Surrogate-model predictions

Formula	Symmetry	System	Functional	Remark	Result
monoclinic hafnium(IV) oxide	P21/c	F_O–Cu_i center	estimated HSE06	shallow levels aren't counted	(0/-2) transition level above the valence band 5.37 eV
diamond cubic Si	Fd-3m	interstitial Fe next to interstitial H	estimated HSE06	-	association energy ((Fe_i–H_i)^0 formed from Fe_i^+1 + H_i^-1, energy cost of separating the pair) 1.53 eV
Si2N2O	Cmc21	B on Si's site next to Mn on Si's site	ML-HSE06	-	association energy (neutral defects, energy cost of separating the pair) 1.3 eV
θ-aluminum(III) oxide	C2/m	diffusion of interstitial Sb, +1 charge state	ML-predicted HSE06	-	migration barrier 0.63 eV